Estimated by a model fitted to DFT

{"compound": "α-Ga(001)/α-V3S(110) stack", "method": "ML-predicted r2SCAN+rVV10", "interfacial work of separation [J/m2]": 2.35}
{"compound": "kesterite Cu2ZnSnS4(001)/tetragonal Ga2AsP(001) [zincblende (100)] stack", "method": "ML-predicted r2SCAN+rVV10", "interfacial work of separation [J/m2]": 1.7}